Neural-network predictions for real and hypothetical materials.

CrCo$_{6}$Ga$_{5}$ [P$\bar{3}$m1] / ML-r²SCAN / shear modulus G: 88 GPa
Hg$_{2}$Ni$_{3}$UO$_{8}$ [P$\bar{1}$] / ML-r2SCAN+U / shear modulus G: 28.6 GPa
InTeCl [P213] / ML-r2SCAN+rVV10 / shear modulus G: 6.7 GPa
TiV$_{2}$Mn$_{3}$ [P4/mmm] / ML-r²SCAN / shear modulus G: 74 GPa